Machine-learning estimates, not calculations

Calculations on Ti$_{3}$SiC$_{2}$(0001) (P6$_{3}$/mmc) on Hf$_{3}$Te$_{2}$(001) (I4/mmm) with estimated r2SCAN+rVV10 yield a work of separation of 2.26 J/m².
Calculations on HoAs(100) (Fm-3m) on Al$_{5}$C$_{3}$N(0001) (P6$_{3}$/mmc) with estimated r2SCAN+rVV10 (remark: this method failed a lab check: work of separation) yield a work of separation of 0.76 J/m².
Calculations on rutile-structured ZnF$_{2}$(100) with a Sb(0001) overlayer with estimated r2SCAN+rVV10 (remark: this method has passed no lab check, and failed one on pairs that react) yield a work of separation of 0.27 J/m².
Calculations on ThTe(110) (Pm-3m) on ZrOS(110) (P2$_{1}$3) with estimated r2SCAN+rVV10 (remark: this method failed a lab check: work of separation) yield a work of separation of 1.77 J/m².
With estimated r2SCAN+rVV10, we obtain for ZrTe(10-11) (P-6m2) on Mo$_{3}$Si(100) (Pm-3n) a work of separation of 3.33 J/m².
Calculations on P63/mmc Mo2GaC(0001) on Pnnm OsAs2(010) with estimated r2SCAN+rVV10 (remark: this method failed a lab check: work of separation) yield a work of separation of 4.41 J/m².
With estimated r2SCAN+rVV10, we obtain for LuPd(100) (Pm-3m) on ZnSb$_{2}$O$_{6}$(100) (P4$_{2}$/mnm) (remark: this method failed a lab check: work of separation) a work of separation of 4.76 J/m².
Calculations on YRh$_{2}$(110) (Fd-3m) on Cs$_{2}$ZrCl$_{6}$(110) (Fm-3m) with estimated r2SCAN+rVV10 (remark: this method failed a lab check: work of separation) yield a work of separation of 0.65 J/m².
Calculations on TaSi$_{2}$(0001) (P6$_{4}$22) on ZrB$_{2}$(0001) (P6/mmm) with estimated r2SCAN+rVV10 yield a work of separation of 4.88 J/m².
Calculations on WC(11-20) (P-6m2) on MoSi$_{2}$(101) (I4/mmm) with estimated r2SCAN+rVV10 yield a work of separation of 3.76 J/m².
Calculations on Pt$_{3}$Ge$_{2}$(101) (Pnma) on Tm$_{2}$O$_{2}$S(01-11) (P-3m1) with estimated r2SCAN+rVV10 (remark: this method failed a lab check: work of separation) yield a work of separation of 1.06 J/m².
With estimated r2SCAN+rVV10, we obtain for Cmc21 MoP2(010) on Pbcn Mo2C(010) a work of separation of 3.21 J/m².
With estimated r2SCAN+rVV10, we obtain for VH$_{2}$(111) (Fm-3m) on Fe$_{3}$Si(111) (Fm-3m) a work of separation of 3.15 J/m².
With estimated r2SCAN+rVV10, we obtain for Y-terminated aluminium diboride-structured YB$_{2}$(0001) with a Ga(010) overlayer (remark: this method has passed no lab check, and failed one on pairs that react) a work of separation of 2.59 J/m².
Calculations on Sb$_{2}$Te(0001) (P-3m1) on YTaO$_{4}$(010) (P2/c) with estimated r2SCAN+rVV10 (remark: this method failed a lab check: work of separation) yield a work of separation of 0.35 J/m².
Calculations on NaF(100) (Fm-3m) on NbBO$_{4}$(110) (I4$_{1}$/amd) with estimated r2SCAN+rVV10 yield a work of separation of 0.22 J/m².
Calculations on P63mc CdSe(10-10) on I4/mcm TlInTe2(100) with estimated r2SCAN+rVV10 yield a work of separation of 0.29 J/m².
Calculations on La$_{2}$SiO$_{5}$(100) (P2$_{1}$/c) on Cs$_{2}$SnCl$_{6}$(100) (Fm-3m) with estimated r2SCAN+rVV10 yield a work of separation of 0.34 J/m².
With estimated r2SCAN+rVV10, we obtain for Fmmm Cs2P3(001) on P63/mmc MoTe2(0001) a work of separation of 0.24 J/m².
Calculations on In(101) on MoSi2(110) (molybdenum disilicide structure) with estimated r2SCAN+rVV10 (remark: this method has passed no lab check, and failed one on pairs that react) yield a work of separation of 1.64 J/m².
Calculations on O-terminated delafossite-structured PtCoO$_{2}$(0001) with a Mg(0001) overlayer with estimated r2SCAN+rVV10 (remark: this method has passed no lab check, and failed one on pairs that react) yield a work of separation of 4.54 J/m².
With estimated r2SCAN+rVV10, we obtain for KCl(110) (Fm-3m) on BiOF(001) (P4/nmm) a work of separation of 0.36 J/m².
With estimated r2SCAN+rVV10, we obtain for RbTbSe$_{2}$(0001) (R-3m) on SrF$_{2}$(111) (Fm-3m) a work of separation of 0.18 J/m².
Calculations on Pm-3n V3Sb(110) on P63/mmc Os(0001) with estimated r2SCAN+rVV10 yield a work of separation of 5.86 J/m².
With estimated r2SCAN+rVV10, we obtain for SrRuO$_{3}$(010) (Pnma) on MgIn$_{2}$S$_{4}$(100) (Fd-3m) (remark: this method failed a lab check: work of separation) a work of separation of 1.2 J/m².
With estimated r2SCAN+rVV10, we obtain for P63/mmc Ti2AlN(0001) on Pnma IrGe(011) a work of separation of 4.37 J/m².
With estimated r2SCAN+rVV10, we obtain for BiTi$_{8}$O$_{7}$(010) (Cmmm) on PdTe(10-10) (P6$_{3}$/mmc) a work of separation of 1.17 J/m².
With estimated r2SCAN+rVV10, we obtain for Ti$_{5}$Al$_{2}$C$_{3}$(0001) (R-3m) on RuO$_{2}$(101) (P4$_{2}$/mnm) a work of separation of 5.6 J/m².
Calculations on Fm-3m BaF2(111) on Pmn21 Cu3PSe4(010) with estimated r2SCAN+rVV10 yield a work of separation of 0.28 J/m².
With estimated r2SCAN+rVV10, we obtain for Im-3m V(110) on Cmcm ScGe2(010) a work of separation of 4.35 J/m².
Calculations on PtSn(10-10) (P6$_{3}$/mmc) on ScAlN$_{2}$(110) (Pmc2$_{1}$) [wurtzite (10-10)] with estimated r2SCAN+rVV10 (remark: this method failed a lab check: work of separation) yield a work of separation of 1.45 J/m².
Calculations on CaCl$_{2}$(110) (Pnnm) on CsHgF$_{3}$(110) (Pm-3m) with estimated r2SCAN+rVV10 yield a work of separation of 0.63 J/m².